Surrogate-model predictions

compound; method; remark; work of separation per unit area [J/m2]
rock-salt thorium monoselenide (100)/cubic hafnium carbide (100) junction; surrogate r2SCAN+rVV10; -; 1.3
Fm-3m Au(100) on R3m NiS(02-21); surrogate r2SCAN+rVV10; -; 1.4
Fm-3m Ir2P(110) on R-3m KHoS2(10-14); surrogate r2SCAN+rVV10; this method failed a lab check: work of separation; 1.4
hexagonal LaCu2 (10-11)/orthorhombic copper germanide (001) junction; surrogate r2SCAN+rVV10; -; 2.5
Fm-3m LaSe(100) on P21/m HfTe3(001); surrogate r2SCAN+rVV10; -; 1.5
cubic YMg (110)/hexagonal niobium disilicide (10-10) junction; surrogate r2SCAN+rVV10; -; 3
MAX-phase V2GaC (0001)/monoclinic scandium tantalate (010) junction; surrogate r2SCAN+rVV10; this method failed a lab check: work of separation; 2
B27-TiB (001)/cubic Ta3Al2C (100) junction; surrogate r2SCAN+rVV10; -; 4.6
body-centered tetragonal indium (101)/tetragonal dinickel boride (101) junction; surrogate r2SCAN+rVV10; -; 2.7
P63/mcm Zr5Al3C(0001) on R-3m RbErS2(0001); surrogate r2SCAN+rVV10; this method failed a lab check: work of separation; 0.9
tetragonal tantalum dioxide (110)/hexagonal magnesium diboride (10-11) junction; surrogate r2SCAN+rVV10; -; 1.7
tetragonal BaNb4O6 (100)/hexagonal hafnium (0001) junction; surrogate r2SCAN+rVV10; -; 3.6
orthorhombic Ir2Si (001)/orthorhombic cesium peroxide (011) junction; surrogate r2SCAN+rVV10; this method failed a lab check: work of separation; 0.7
L10 platinum manganese (101)/cubic sodium bromide (100) junction; surrogate r2SCAN+rVV10; this method failed a lab check: work of separation; 0.5
I41/amd YSi2(001) on P-6m2 WC(11-20); surrogate r2SCAN+rVV10; -; 3.7
cubic silver bromide (100)/orthorhombic strontium hafnate (010) junction; surrogate r2SCAN+rVV10; -; 1
P63/mmc Ti(10-11) on I4/m Hf5Te4(100); surrogate r2SCAN+rVV10; -; 1.9
Pm-3m RuAl(100) on Ia-3 Mg3P2(100); surrogate r2SCAN+rVV10; this method failed a lab check: work of separation; 3.5
rutile iridium oxide (101)/fcc copper (100) junction; surrogate r2SCAN+rVV10; -; 2.4
hexagonal chromium aluminum carbide (0001)/cubic potassium hexachlorostannate (100) junction; surrogate r2SCAN+rVV10; this method failed a lab check: work of separation; 0.6
cubic hafnium carbide (100)/cubic boron arsenide (111)A junction; surrogate r2SCAN+rVV10; this method failed a lab check: work of separation; 2.2
wurtz-stannite copper zinc silicon sulfide (010)/cubic cesium tellurium chloride (111) junction; surrogate r2SCAN+rVV10; -; 0.3
trigonal silica (10-10)/tetragonal AgLaOS (001) junction; surrogate r2SCAN+rVV10; -; 1.2
P63/mcm Zr5Si3(10-10) on P-6m2 MoP(10-10); surrogate r2SCAN+rVV10; -; 3.9